Estimates, from a fitted model

For each compound: ML-estimated refractive index; ML-estimated volume per atom [Å³]; ML-estimated thermal conductivity [W/(m K)]
C2 S1 (Pa-3, no. 205): 2.0 17.73 12
C2 Cu1 S2 (I-42d, no. 122): 2.4 16.66 2.8
PF3: 1.3 17.53 1.7
Cd2 Cl8 Cs2 Pd1: 1.7 29.2 0.61
LiY0.99Ho0.01Cl4: 1.7 24.0 1.4
Cd0.53Mn0.47Te: 2.7 32.3 1.8
Ba5 Br1 O12 V3: 1.9 17.94 1.6
Bi2 Eu1 O4: 2.3 17.66 1.6
N2K12CdBr4O2: 1.8 28.8 1.0
F7 K1 Lu2: 1.5 14.41 2.7
Ag1 Br1 Eu2 O6: 2.1 14.30 1.9
As2 Ba1 O6: 1.8 13.83 4.9
Mg0.6Ni0.4F2: 1.4 10.91 6.6
Rb2Cu3TeBr12: 2.1 31.6 0.55
Ba6 O8 Si1: 1.9 19.10 1.1
Na1 O12 V4 Yb1 (C2/c, no. 15): 1.9 13.83 2.6
Al3 F14 K5: 1.3 14.74 2.7
Mg(NH3)2Cl2 (magnesium chloride diammoniate) (Imma, no. 74): 1.6 11.51 2.4
H1 O2 Y1 (Pnma, no. 62): 1.8 11.09 4.4
B4 Sn4: 3.6 16.30 39
Al4 La2 O9 (Pbam, no. 55): 1.9 11.86 5.6
F6 K3 Na1 Pb1: 1.5 17.60 0.9
As6 In8 Sr3 Te6: 3.4 30.3 1.0
Gd5 Ge2 Nd3 O16: 2.0 13.93 1.9